Surrogate-model predictions for possibly hypothetical materials.

ML-r2SCAN meta-GGA gives La6Cu2Mg (Immm) a permittivity at 633 nm (ε1) of -12.4. ML-r2SCAN meta-GGA predicts that Mg₃AuAl₃Si₂ (P6̄2m) has a permittivity at 633 nm (ε1) of 14.9. ML-r2SCAN meta-GGA gives TeSc₂Cu₉ (P4/mmm) a permittivity at 633 nm (ε1) of -2.5. ML-r2SCAN meta-GGA gives YMnZnIn₂ (I4̄m2) a permittivity at 633 nm (ε1) of 1.1.